# Approximate values from a learned model for possibly hypothetical materials

compound, space group, case, theory, remark, result
Ga8H10CdN12, P-1, -, ML-r2SCAN+rVV10, -, mean electron mass 0.3 electron masses
C49 ZrSi2(010) on SiO2(100) (P41212), -, -, ML-r2SCAN+rVV10 with HSE06 band edges, this method failed a lab check, electron barrier 2.9 eV
amorphous Ge11Se85S4, -, -, ML-r2SCAN with HSE06's shift, a learned potential made the glass; this method failed a lab check, predicted Tauc gap 1.6 eV
Li6AlMn8Br24 (100) surface, C2, -, ML-r²SCAN, -, ionization potential 6.5 eV
MgHfF6, Fm-3m, -, ML-r²SCAN, -, hole mass 4 m_e
Y2Mo3Si4, P21/c, -, ML-r²SCAN, -, plasma frequency 1.6 eV
Ba2CaWO6, I4/m, "Pm on W's site, in the growth that favours it most", ML-r2SCAN with HSE06 band edges, further charges may be stable, formation energy with Fermi level in mid gap 2.7 eV
Ca2Ni2In, P4/mbm, (201) surface, ML-RPBE, -, adsorption energy of N by RPBE -0.3 eV
stannous telluride (SnTe), P1, "Sn vacancy diffusion, ion charge: 2, path: the easiest", ML-r2SCAN+rVV10 on a learned potential's paths, -, migration barrier 0.8 eV
SrAlSn2, P21/m, -, ML-r²SCAN, -, bulk modulus 43 GPa
amorphous Si0.74Y0.26O1.055N0.543, -, -, ML-r2SCAN+rVV10, a learned potential made the glass, formation energy -2.5 eV/atom
Al6Sb3N3O5F38 (130) surface, I-4, -, ML-GGA-PBEsol, -, ionization potential 9.3 eV
two-layer ZrSSe, -, -, ML-r2SCAN+rVV10, this method failed a lab check, work of separation 0.28 J/m²
manganese(II) molybdate (MnMoO4), I-4, -, ML-HSE, -, predicted band gap 4.2 eV
SiCu3, P-6m2, -, ML-r2SCAN+rVV10, -, shear modulus 58 GPa
Po3Bi4Sb6Te2Se10, P1, temperature: 300, ML-r2SCAN+rVV10, -, mean lattice thermal conductivity with one isotope of each element at 300 K by the Boltzmann equation in r2SCAN 1.0 W/(m K)
HfW2O8, P213, interstitial H, ML-HSE, further charges may be stable, transition level above valence band (+1/0) 4.0 eV
Mo3GaSi5, I4mm, -, ML-r²SCAN, -, energy of formation -0.4 eV per atom
a-Si0.8Ge0.2O1.71N0.19/SiGe interface, -, -, ML-r2SCAN with hybrid band edges, a learned potential made the glass; this method failed a lab check, electron barrier 2.7 eV
Ba16AlGa7Nb8O48, Fm-3m, -, ML-r²SCAN, -, bulk modulus 168 GPa
Gd2AlGe2 (100) surface, C2/c, -, an ML model of the study of adsorption in HSE06 (starting from r2SCAN's structures), -, adsorption energy of O by HSE06 -2.1 eV
GaAs0.8125Sb0.1875–In0.1875Al0.8125As heterointerface on a (001) InP substrate, -, -, ML-HSE06 + spin-orbit coupling, this method failed a lab check, hole barrier from the first layer into the second 0.6 eV
Zn0.25Mg0.75S0.4375Te0.5625/In0.875Al0.125As on CdSe0.625Te0.375(110), -, -, ML-HSE06 + spin-orbit coupling, this method failed a lab check, hole barrier from the first layer into the second -0.8 eV
Hf4CN3 (011) surface, Pmmm, -, ML-RPBE, -, adsorption energy of H by RPBE -0.5 eV